ML estimates (not simulated directly).

We ran ML-r2SCAN on MgTiN2 (Pnma) (at 300 K) and found that its anharmonic phonon line width in % of frequency (heat-capacity-weighted average) is 2.18.
When a neutral vacant N site in hexagonal N$_{3}$SnTi$_{4}$ (P6$_{3}$/mmc) is calculated with ML-r2SCAN, the change in net spin moment caused by a single vacancy is 0.000 μB.
We ran ML-r2SCAN on tetragonal Al$_{4}$Mn$_{3}$Pd (I4$_{1}$md) and found that its real permittivity ε′ at 633 nm is -0.6.
When NiAl2VO6 (C2/c) is calculated with ML-r2SCAN+U, the negative ratio of transverse to axial strain is 0.302.
We ran ML-r2SCAN + spin-orbit coupling on monoclinic LaO$_{6}$Y$_{3}$ (C2) and found that its conduction-band spin-splitting constant α is 0.0575 eV Å.
When mcconnellite (copper(I) chromite) (at 300 K) is calculated with ML-r2SCAN+U, the lattice contribution to the thermal conductivity with 100 nm grains is 27.7 W m⁻¹ K⁻¹.
When ScMnFeAl (F-43m) is calculated with ML-r2SCAN, the ε$_{2}$^inter(3 eV) is 13.0.
We ran ML-r2SCAN on tetragonal Ga$_{2}$RhSb (P4/mmm) and found that its reflectance at 450 nm is 59.9 %.